Approximate values from a learned model for known or invented materials (not first-principles results)

* amorphous Si–La–Al–Sr–O–N (19.1 at.% Si, 10.4 at.% La, 5.6 at.% Al, 4.8 at.% Sr, 46.3 at.% O and 13.8 at.% N): ML-r²SCAN+rVV10 (remark: a learned potential made the glass) formation energy per atom -2.84 eV atom⁻¹
* amorphous Ni59Te30Nb11 oxide: ML-r²SCAN+rVV10 (remark: a learned potential made the glass) formation energy per atom -1.66 eV atom⁻¹
* amorphous Sn–Mg–Zn–O (22.5 at.% Sn, 12 at.% Mg, 4.3 at.% Zn and 61.2 at.% O): ML-r²SCAN+rVV10 (remark: a learned potential made the glass) formation energy per atom -2.04 eV atom⁻¹
* amorphous La67Lu33 oxide: ML-r²SCAN+rVV10 (remark: a learned potential made the glass) formation energy per atom -3.69 eV atom⁻¹
* amorphous Zn69Si31 oxide: ML-r²SCAN+rVV10 (remark: a learned potential made the glass) formation energy per atom -2.13 eV atom⁻¹
* amorphous W–Bi–O (22.9 at.% W, 3.4 at.% Bi and 73.7 at.% O): ML-r²SCAN+rVV10 (remark: a learned potential made the glass) formation energy per atom -2.18 eV atom⁻¹
* amorphous BaTeS (atomic ratio Ba:Te:S = 46:25:29): ML-r²SCAN+rVV10 (remark: a learned potential made the glass) formation energy per atom -1.68 eV atom⁻¹
* amorphous Ge37Si35Te18Se10: ML-r²SCAN+rVV10 (remark: a learned potential made the glass) formation energy per atom 0.08 eV atom⁻¹
* amorphous In–B–Sn–W–O (11.7 at.% In, 11.7 at.% B, 6.4 at.% Sn, 5.7 at.% W and 64.7 at.% O): ML-r²SCAN+rVV10 (remark: a learned potential made the glass) formation energy per atom -2.09 eV atom⁻¹
* amorphous SiC:H (9 at.% Si, 75 at.% C and 16 at.% H, 2.279 g/cc): ML-r²SCAN+rVV10 (remark: a learned potential made the glass) formation energy per atom 0.42 eV atom⁻¹
* amorphous Te–Al–Zr–O (22.1 at.% Te, 7.6 at.% Al, 4.8 at.% Zr and 65.4 at.% O): ML-r²SCAN+rVV10 (remark: a learned potential made the glass) formation energy per atom -1.84 eV atom⁻¹
* amorphous AsSbSe (atomic ratio As:Sb:Se = 9:29:62): ML-r²SCAN+rVV10 (remark: a learned potential made the glass) formation energy per atom -0.13 eV atom⁻¹
* amorphous Cu49Hf33La13In5 oxide: ML-r²SCAN+rVV10 (remark: a learned potential made the glass) formation energy per atom -2.66 eV atom⁻¹
* amorphous Al50Sr26La24 oxide: ML-r²SCAN+rVV10 (remark: a learned potential made the glass) formation energy per atom -3.37 eV atom⁻¹
* amorphous AsS (atomic ratio As:S = 9:91): ML-r²SCAN+rVV10 (remark: a learned potential made the glass) formation energy per atom 0.04 eV atom⁻¹
* amorphous Zr–La–Ge–O (23.3 at.% Zr, 9.1 at.% La, 2.4 at.% Ge and 65.2 at.% O): ML-r²SCAN+rVV10 (remark: a learned potential made the glass) formation energy per atom -3.59 eV atom⁻¹